To the reader: each result here is what a machine-learned model estimates the named functional would give, not a calculation or measurement. Some random noise has been added.

Next is Bi(0001) bonded to Ta2C(01-12) (anti-CdI2 structure) with 1.50 ML of H in between (remark: this method has passed no lab check, and failed one on pairs that react), where estimated r2SCAN+rVV10 puts the work of separation after relaxation at about 0.6 J/m2.
The entry for TiN(001) deposited over Al at a dose of 2.6e14 cm^-2 on WB(112) (α-MoB structure) (remark: this method has passed no lab check, and failed one on pairs that react) records the estimated r2SCAN+rVV10 work of separation after relaxation as 1.5 J/m2.
Estimated r2SCAN+rVV10 predicts the work of separation for the Au(111)/NbSi2(11-21) (C40 structure) boundary decorated with 7.8 atoms/nm² of Ti (remark: this method has passed no lab check, and failed one on pairs that react) to be 3.7 J/m2.
We report the estimated r2SCAN+rVV10 work of separation for NiAl(110)/rock salt-type ZrC(001) with 4.5 Cl atoms per square nanometre between film and substrate (remark: this method has passed no lab check, and failed one on pairs that react) as 0.49 J/m².
Note that the estimated HSE06 pair binding energy (neutral charge states, negative if unbound) for the Mn_Ge substitutional defect directly beside an interstitial H atom in germanium is 1.8 eV.
For the relaxed work of separation of the interface between Rh(111) and LaAlO3(10-14) (rhombohedral perovskite structure) containing 0.25 ML of C (remark: this method failed a lab check: a work of adhesion's change between two substrates), estimated r2SCAN+rVV10 yields 1.4 J/m2.
The estimated r2SCAN prediction for the segregation energy (final minus initial energy as the dopant leaves the semiconductor interior for the best interface site) of one Si atom in place of a host Ge atom at the interface that Ge(001) forms with MoSi2 (remark: an idealized interface) is -0.6 eV.
With the estimated HSE06 functional, the binding energy (cost of moving the two defects far apart, all species neutral) for the Ca-on-Si substitution adjacent to a single Sn atom replacing Si in silicon works out to 0.4 eV.
Note on the Ag(001)/anti-rutile-type Ti2N(101) interface after the addition of 6.4e14 C atoms per square centimetre (remark: this method has passed no lab check, and failed one on pairs that react): work of separation (relaxed, with the impurity staying on whichever surface gives the lower energy) with estimated r2SCAN+rVV10 is 1.90 J/m².
The entry for Ru on the Ce sublattice in the first coordination shell of the Li_i defect in fluorite CeO2 (remark: all defects neutral) records the estimated HSE06 defect-pair binding energy as about 1.4 eV.
Estimated HSE06 | the defect in Ge made by adding a single Cr interstitial to a complex of one vacancy and two Al on adjoining lattice sites | trapping energy (energy released when the neutral cluster binds one more neutral interstitial) | 2.7 eV
Applied to Si-ended CoSi(111) (FeSi structure) coated with Sb(0001), with 6.8 atoms/nm² of S at the boundary (remark: this method has passed no lab check, and failed one on pairs that react), estimated r2SCAN+rVV10 gives the impurity-modified work of separation as 0.3 J/m2.
The estimated HSE06 functional places the binding energy for hexagonal La2O3 containing the Na interstitial and N substituting for O as nearest neighbours (remark: all defects neutral) at about 3.7 eV.
Based on estimated r2SCAN+rVV10, the film-substrate work of separation (including relaxation, with the impurity remaining on the surface where it is more stable) for the Rh(111)/δ-MoN-type MoN(10-11) interface with a sheet density of 1.4e15 C atoms per cm² (remark: this method has passed no lab check, and failed one on pairs that react) is estimated at about 3.4 J/m².
Going by estimated r2SCAN, the film-substrate work of separation (including relaxation, with the impurity remaining on the surface where it is more stable) for Ir(111) on baddeleyite-type ZrO2(001) with 12.4 atoms/nm² of F between them (remark: not checked against measurements) should be 1.2 J/m2.
This section concerns TiAl(101) bonded to fluorite-type CaF2(111) with Cl impurities at 8.9e14 cm⁻² in between (remark: this method failed a lab check: a work of adhesion's change between two substrates), whose relaxed work of separation (impurity left on the energetically preferred surface) in estimated r2SCAN+rVV10 is 0.43 J/m2.
Going by estimated r2SCAN, the work of separation after relaxation for Al(001) deposited over an amount of H equivalent to 1/3 ML on molybdenum disilicide-type MoSi2(001) (remark: not checked against measurements) should be 1.5 J/m².
Property: incremental binding energy (separate cluster and interstitial minus the combined complex, all neutral); system: the vacancy-centred Al2V cluster in Si (Fd-3m) after capturing the Zn_i defect; estimated HSE06 value: 3.5 eV.
